Neural-network predictions for materials that may not exist (not first-principles results):

- Fe(110) coating on LiTaO3(11−20): ML-r2SCAN+rVV10 with HSE06 band edges electron barrier 1.28 eV
- Cu(001) coating on BeO(10−10): ML-r2SCAN+rVV10 with HSE06 band edges electron barrier 5.17 eV
- Cd(0001) coating on BaWO4(101): ML-r2SCAN+rVV10 with HSE06 band edges electron barrier 2.48 eV
- Ti(0001) coating on MgTiO3(0001): ML-r2SCAN+rVV10 with HSE06 band edges electron barrier 0.49 eV
- Ag(001) coating on InTaO4(−111): ML-r2SCAN+rVV10 with HSE06 band edges electron barrier 2.05 eV
- Ni(111) on LaGaO3(100) (orthorhombic perovskite structure): ML-r2SCAN+rVV10 with HSE06 band edges electron barrier 2.10 eV
- Cr(110) coating on MgCO3(10−14): ML-r2SCAN+rVV10 with HSE06 band edges electron barrier 2.33 eV
- Rh(111) coating on InTaO4(−111): ML-r2SCAN+rVV10 with HSE06 band edges electron barrier 2.34 eV